## La₁₃Ge₆₄Se₂₃ glass (at.%)
ML-r2SCAN with HSE06's shift results
remark: a learned potential made the glass; this method failed a lab check
estimated Tauc gap: 0.81 eV

## Ge₂₇As₁₆Se₅₇ glass (at.%)
ML-r2SCAN with HSE06's shift results
remark: a learned potential made the glass; this method failed a lab check
estimated Tauc gap: 1.42 eV

## amorphous Nb79Al12Pt9 oxide
ML-r2SCAN with HSE06's shift results
remark: a learned potential made the glass; this method failed a lab check
estimated Tauc gap: 4.05 eV

## amorphous Ta61Si31Hf8 oxide
ML-r2SCAN with HSE06's shift results
remark: a learned potential made the glass; this method failed a lab check
estimated Tauc gap: 4.92 eV

## (Ta₂O₅)₀.₂₉₄(BaO)₀.₃₅(HfO₂)₀.₂₅₂(La₂O₃)₀.₁₀₅ glass
ML-r2SCAN with HSE06's shift results
remark: a learned potential made the glass; this method failed a lab check
estimated Tauc gap: 5.18 eV

## amorphous Si56Co20Zr12B12 oxynitride with 24% N
ML-r2SCAN with HSE06's shift results
remark: a learned potential made the glass; this method failed a lab check
estimated Tauc gap: 4.21 eV

## amorphous Co30Li29Si23Ti18 oxide
ML-r2SCAN with HSE06's shift results
remark: a learned potential made the glass; this method failed a lab check
estimated Tauc gap: 4.34 eV

## amorphous Bi67Al18La15 oxide
ML-r2SCAN with HSE06's shift results
remark: a learned potential made the glass; this method failed a lab check
estimated Tauc gap: 3.20 eV

## B₂O₃–SiO₂ glass (78.6 mol% B₂O₃, 21.4 mol% SiO₂)
ML-r2SCAN with HSE06's shift results
remark: a learned potential made the glass; this method failed a lab check
estimated Tauc gap: 8.04 eV

## (Al₂O₃)₀.₃₈₉(SiO₂)₀.₃₈₉(TiO₂)₀.₁₅₃(BaO)₀.₀₆₉ glass
ML-r2SCAN with HSE06's shift results
remark: a learned potential made the glass; this method failed a lab check
estimated Tauc gap: 4.50 eV

## TiO₂–ZrO₂–HfO₂ glass (61 mol% TiO₂, 20 mol% ZrO₂, 19 mol% HfO₂)
ML-r2SCAN with HSE06's shift results
remark: a learned potential made the glass; this method failed a lab check
estimated Tauc gap: 4.15 eV

## amorphous Hf52Lu34La14 oxynitride with 34% N
ML-r2SCAN with HSE06's shift results
remark: a learned potential made the glass; this method failed a lab check
estimated Tauc gap: 3.52 eV

## (La₂O₃)₀.₅₄₅(TiO₂)₀.₃₄₇(B₂O₃)₀.₁₀₇ glass
ML-r2SCAN with HSE06's shift results
remark: a learned potential made the glass; this method failed a lab check
estimated Tauc gap: 4.71 eV

## Sn₁₄Te₃₈Se₄₈ glass (at.%)
ML-r2SCAN with HSE06's shift results
remark: a learned potential made the glass; this method failed a lab check
estimated Tauc gap: 0.78 eV

## P₄Se₉₆ glass (at.%)
ML-r2SCAN with HSE06's shift results
remark: a learned potential made the glass; this method failed a lab check
estimated Tauc gap: 1.48 eV

## Sb₆Se₆₆S₂₈ glass (at.%)
ML-r2SCAN with HSE06's shift results
remark: a learned potential made the glass; this method failed a lab check
estimated Tauc gap: 1.54 eV

## amorphous Hf57Si22Y12La9 oxide
ML-r2SCAN with HSE06's shift results
remark: a learned potential made the glass; this method failed a lab check
estimated Tauc gap: 5.75 eV

## amorphous Hf63Si34Bi3 oxide
ML-r2SCAN with HSE06's shift results
remark: a learned potential made the glass; this method failed a lab check
estimated Tauc gap: 5.38 eV

## K₅₉Te₇Se₃₄ glass (at.%)
ML-r2SCAN with HSE06's shift results
remark: a learned potential made the glass; this method failed a lab check
estimated Tauc gap: 2.14 eV

## (SiO₂)₀.₇₅₈(B₂O₃)₀.₁₈(Al₂O₃)₀.₀₆₂ glass
ML-r2SCAN with HSE06's shift results
remark: a learned potential made the glass; this method failed a lab check
estimated Tauc gap: 7.75 eV

## amorphous Ge42Si38Se20
ML-r2SCAN with HSE06's shift results
remark: a learned potential made the glass; this method failed a lab check
estimated Tauc gap: 0.88 eV

## amorphous Si71La18B11 oxynitride with 65% N
ML-r2SCAN with HSE06's shift results
remark: a learned potential made the glass; this method failed a lab check
estimated Tauc gap: 4.47 eV

## amorphous Si91Al9 oxynitride with 64% N
ML-r2SCAN with HSE06's shift results
remark: a learned potential made the glass; this method failed a lab check
estimated Tauc gap: 4.98 eV

## TiO₂–GeO₂–SiO₂ glass (42 mol% TiO₂, 41 mol% GeO₂, 17 mol% SiO₂)
ML-r2SCAN with HSE06's shift results
remark: a learned potential made the glass; this method failed a lab check
estimated Tauc gap: 4.58 eV

## (HfO₂)₀.₈₅₇(Al₂O₃)₀.₁₀₃(P₂O₅)₀.₀₄ glass
ML-r2SCAN with HSE06's shift results
remark: a learned potential made the glass; this method failed a lab check
estimated Tauc gap: 5.63 eV

## amorphous Al81Ti19 oxide
ML-r2SCAN with HSE06's shift results
remark: a learned potential made the glass; this method failed a lab check
estimated Tauc gap: 4.35 eV

## Si₀.₈₁Ca₀.₁₉O₁.₀₆N₀.₅ glass
ML-r2SCAN with HSE06's shift results
remark: a learned potential made the glass; this method failed a lab check
estimated Tauc gap: 5.47 eV

## amorphous Al85Nb15 oxide
ML-r2SCAN with HSE06's shift results
remark: a learned potential made the glass; this method failed a lab check
estimated Tauc gap: 4.46 eV

## amorphous Si57Al43 oxide
ML-r2SCAN with HSE06's shift results
remark: a learned potential made the glass; this method failed a lab check
estimated Tauc gap: 6.39 eV

## amorphous Ti42Zr30Ba28 oxide
ML-r2SCAN with HSE06's shift results
remark: a learned potential made the glass; this method failed a lab check
estimated Tauc gap: 4.57 eV

## Ge₄₀Sb₁₄Te₂₉Se₁₇ glass (at.%)
ML-r2SCAN with HSE06's shift results
remark: a learned potential made the glass; this method failed a lab check
estimated Tauc gap: 0.47 eV

## Hf₀.₇₇Si₀.₁₃Al₀.₁O₁.₃₉N₀.₃₇ glass
ML-r2SCAN with HSE06's shift results
remark: a learned potential made the glass; this method failed a lab check
estimated Tauc gap: 4.14 eV